Neural-network predictions for possibly hypothetical materials (not first-principles results)

ZnGa12FeCo2 in Amm2, (111) surface / ML-DFT-r2SCAN / work function: 4.3 eV